Estimated by a model fitted to DFT

Crystal & Method & Remark & Work of separation [J/m²] \\
\hline
CoAl (110)/Ti-terminated TiB2 (0001) (aluminium diboride type) interface & estimated r²SCAN+rVV10 & this method has passed no lab check, and failed one on pairs that react & 4.88 \\
Si2CN4 (100) (Aea2) with a Fe (110) (Im-3m) overlayer & estimated r²SCAN+rVV10 & this method failed a lab check: work of separation & 2.07 \\
Te2O5 (100) (P2_1) with a CaI2 (0001) (P-3m1) overlayer & estimated r²SCAN+rVV10 & - & 0.27 \\
Ba2In2O5 (100) (Ima2) with a SrS2 (001) (I4/mcm) overlayer & estimated r²SCAN+rVV10 & - & 2.34 \\
NaCl (100) (Fm-3m) with a ZnSb (100) (Pbca) overlayer & estimated r²SCAN+rVV10 & - & 0.18 \\
Cs2P3 (001) (Fmmm) with a CoGa (110) (Pm-3m) overlayer & estimated r²SCAN+rVV10 & this method failed a lab check: work of separation & 0.41 \\
RhF3 (10-14) (R-3c) with a Ta (110) (Im-3m) overlayer & estimated r²SCAN+rVV10 & this method failed a lab check: work of separation & 5.17 \\
P63/mcm Hf5Ge3(10-10) on P6/mmm TiB2(0001) & estimated r²SCAN+rVV10 & - & 5.68 \\
Fm-3m Ir(110) on Fm-3m PaN(100) & estimated r²SCAN+rVV10 & - & 4.54 \\
Ti (0001)/S-terminated Ti2SC (0001) (211 MAX type) interface & estimated r²SCAN+rVV10 & this method has passed no lab check, and failed one on pairs that react & 3.84 \\
Rh2S3 (100) (Pbcn) with a Cu2CdSiTe4 (001) (I-42m) overlayer & estimated r²SCAN+rVV10 & - & 0.94 \\
Fm-3m PmPo(100) on Fm-3m Al(100) & estimated r²SCAN+rVV10 & - & 1.24 \\
La2O2Te (103) (I4/mmm) with an InAs (110) (F-43m) overlayer & estimated r²SCAN+rVV10 & - & 0.57 \\
MgGeP2 (110) (I-42d) with a Pr2O3 (0001) (P-3m1) overlayer & estimated r²SCAN+rVV10 & - & 1.19 \\
Tl (0001)/TiO2 (001) (anatase structure) interface & estimated r²SCAN+rVV10 & this method failed a lab check: a work of adhesion's change between two substrates & 0.53 \\
VN (100) (Fm-3m) with a Ti5Si4 (001) (P4_12_12) overlayer & estimated r²SCAN+rVV10 & - & 2.84 \\
I4/mmm TiAl3(112) on P4/mmm TiAl(101) & estimated r²SCAN+rVV10 & - & 3.9 \\
Ni2B (101) (I4/mcm) with a Hf2Ge (101) (I4/mcm) overlayer & estimated r²SCAN+rVV10 & - & 4.07 \\
PtSn2 (110) (Fm-3m) with an Ir (111) (Fm-3m) overlayer & estimated r²SCAN+rVV10 & - & 2.91 \\
WN (0001) (P-6m2) with an Au (111) (Fm-3m) overlayer & estimated r²SCAN+rVV10 & - & 4.11 \\
Ge4As2Te7 (0001) (R-3m) with a BaSb2O6 (11-20) (P-31m) overlayer & estimated r²SCAN+rVV10 & - & 0.33 \\
BN (0001) (P6_3/mmc) with a TiAlN2 (001) (P4/mmm) [rock salt (100)] overlayer & estimated r²SCAN+rVV10 & this method failed a lab check: work of separation & 0.48 \\
ZnTe (100) (F-43m) with a CuAl (001) (C2/m) overlayer & estimated r²SCAN+rVV10 & this method failed a lab check: work of separation & 1.27 \\
Ba3P4 (110) (Fdd2) with a MnO2 (110) (P4_2/mnm) overlayer & estimated r²SCAN+rVV10 & - & 1.53 \\